{"formula": "Be₃Ni₄Si₃O₁₂Se", "sg": "P4̄3n, no. 218", "xc": "ML-r2SCAN+U", "c_V(298 K) [kJ/(kg K)]": 0.60}
{"formula": "Cs₂LiSmI₆", "sg": "Fm3̄m, no. 225", "xc": "ML-r2SCAN+rVV10 shifted to the HSE06 gap", "long-wavelength index of refraction": 2.0}
{"formula": "CrPt9Al2", "sg": "P4/mmm", "xc": "ML-DFT-r2SCAN", "stiffness coefficient c12 [GPa]": 201}
{"formula": "MnIn2Te2Se2", "sg": "C2", "xc": "ML-r2SCAN+rVV10 and r2SCAN", "Fröhlich polaron coupling constant for holes": 0.8}